Estimates, from a fitted model

Table. ML-estimated fundamental band gap [electronvolts].
InH6C2SeCl3: 3.2
Ni2GeWO7: 3.0
Hg0.28P0.72C: 2.4
CsSb5Se8: 1.1
V2.29Mn0.282Ni0.018Ti0.41O5: 0.8
Zn6O5Cl2: 3.6
GeHo9KPr4S22: 2.3
Tb4GaAsS9: 2.3
Cs2I6LaRb: 4.0
CdS3SeSnTl2: 1.9
Ag2CdSe4Si: 2.0
K0.99Na0.01NO3: 4.3
Cs0.9Rb0.1IO3: 4.1
B12Co2K2O21: 3.6
BaS2SeZr: 1.6
Co0.4Rh1.6O3: 1.5
KCr0.25Ga0.75O2: 3.1
Sc3.94Lu0.06C3 [I-43d]: 0.9
PtSSe: 0.9
Al0.94B0.06N: 5.9
KTa3(SO6)2: 4.0
SrAgTeCl: 2.3
Eu3(BO3)Se3: 1.5
AlAs0.2Sb0.8: 1.6
SrAl6CdAs4S5: 2.2
Sr2.95Ba0.05N0.92O0.06Sb: 1.2
Cu3Bi0.89Sn0.11S4: 0.71
Co3LiS4Ti: 0.58
Ag2ZrCl0.08F1.92Se2O6: 3.2
Ba8Ge4Te15: 1.1
In1.39HgRh0.61Se4: 1.0
Ta3Cl7.4F0.6: 1.4